ML estimates (not calculations).

* K2PaS3 (space group C2/m), at 300 K: ML-r2SCAN+rVV10 phonon thermal conductivity of the isotopically pure crystal 2.85 W m⁻¹ K⁻¹